Learned estimates of DFT results.

Within ML-HSE06 on a learned potential's paths, migration of the Cd vacancy in CdHfP₂ (space group I4̄2d) (ion charge: 2, path: the easiest) is found to have a migration barrier of 0.82 eV. Within ML-r2SCAN+U, NaCuO₂ (space group Pnma) is found to have a shear modulus of 30.6 GPa. the GaSb₀.₂₅As₀.₇₅/In₀.₃₇₅Ga₀.₆₂₅As₀.₂₅P₀.₇₅ heterojunction grown on AlP(001) was studied in ML-HSE06 + spin-orbit coupling (remark: this method failed a lab check), where its electron barrier from the first layer into the second equals 0.06 eV. Ir(111) on NaTaO3(010) (orthorhombic perovskite structure) was studied in ML-r2SCAN+rVV10 with HSE06 band edges, where its electron barrier equals 0.99 eV. Within an ML model of the study of a defect (r2SCAN, against HSE06's band edges, with one trapped carrier's self-interaction removed), O substituting for N in Li₃Ga₇Ge₆N₁₆ (space group P6₃) (remark: further charges may be stable) is found to have a defect's formation energy in mid-gap, under the growth that favours it of 0.41 eV. Within ML-r2SCAN+rVV10, tungsten diselenide monolayer contacted by zirconium(101̄0) is found to have a unrelaxed work of separation of 1.71 J/m². Within ML-r2SCAN+rVV10, a-Zr₀.₅₄Hf₀.₄₆O₁.₈₅₄N₀.₀₉₈ (remark: a learned potential made the glass) is found to have a density of 7.39 g/cm³. Within ML-RPBE, a (203̄)-oriented ZrTa₅C₆ surface (space group C2/m) is found to have an adsorption energy of H by RPBE of 0.10 eV.